Machine-learning estimates, not calculations

HfO2 (Pca21), P_Hf-Sr_Hf pair; ML-estimated HSE06 (remark: shallow levels aren't counted); position of the -3/-5 level above the VBM 5.41 eV
4H-SiC (P63mc), first-neighbour pair formed by the N_C substitutional defect and Na occupying one C site; ML-estimated HSE06; complex binding energy, N_C(+1) + Na_C(-2) → N_C–Na_C(-1) 1.48 eV